Estimates for ideal, clean interfaces

## Cmce KO(110) on Fm-3m CaO(100)
ML-predicted r²SCAN+rVV10 results
ideal work of separation (W_sep): 0.4 J m-2